# Surrogate-model predictions for real and hypothetical materials (not first-principles results)

ML-r2SCAN+rVV10 predicts that tetragonal PdTl₄(001) (P4/nbm) has a workfunction of 3.65 eV.
ML-r2SCAN+rVV10 gives a bilayer of Nb₂AgS₄ (remark: this method failed a lab check) a work of separation of 0.406 J/m2.
ML-r2SCAN with HSE06's shift gives a-P–Te–S (10 at.% P, 46 at.% Te and 44 at.% S) (remark: a learned potential made the glass; this method failed a lab check) an estimated optical gap E_opt from Tauc extrapolation of 0.79 eV.
ML-DFT-HSE06 predicts that hexagonal B₃CrWO₆S₃ (P6₃/m) has an optical permittivity ε_opt of 4.42.
ML-r2SCAN+rVV10 and HSE06 predicts that monoclinic C₁₀H₂₀CuN₂O₆ (P2₁/c) has an optical permittivity ε_opt of 2.51.
ML-DFT-r2SCAN predicts that tetragonal MnSnTe₂ (P4̄2m) has an optical permittivity ε_opt of 12.7.
ML-DFT-HSE06 gives tetragonal Na₂RbNbTe₄ (I4̄2m) an estimated energy gap of 1.49 eV.
an ML model of a dielectric-dependent hybrid with spin–orbit coupling gives the junction between BaTiO₃ and YInO₃, strained to YInO₃ (001) (remark: this method failed a lab check) a hole barrier from BaTiO₃ into YInO₃ of 0.22 eV.
ML-r2SCAN with HSE06 band edges gives the β-Ga₂O₃(001)/ScIr interface (remark: this method failed a lab check) a Schottky barrier Φ_n of -0.12 eV.
ML-DFT-r2SCAN gives monoclinic Mg₈Zn₉In₃Ni₂₁Ge₇ (P2/m) a plasma frequency of 3.58 eV.
ML-r2SCAN with HSE06 band edges predicts that the 3C-SiC(001)/PtIn₂ interface (remark: this method failed a lab check) has a Schottky barrier Φ_n of 0.77 eV.
ML-DFT-r2SCAN predicts that monoclinic Sc₄V₇C₉ (Cm) has an estimated energy gap of 0.00 eV.
ML-DFT-r2SCAN gives amorphous Fe80Al20 oxide (remark: a learned potential made the glass) a static dielectric constant of 13.8.
ML-r2SCAN+rVV10 gives amorphous Zr91B9 oxynitride with 7% N (remark: a learned potential made the glass) a dens. of 5.31 g/cm^3.
ML-DFT-r2SCAN gives orthorhombic RhPd₅Al₆ (Cmmm) an estimated energy gap of 0.00 eV.
ML-r2SCAN with HSE06 band edges gives PdGe on InP(001) (remark: this method failed a lab check) a Schottky barrier Φ_n of 0.44 eV.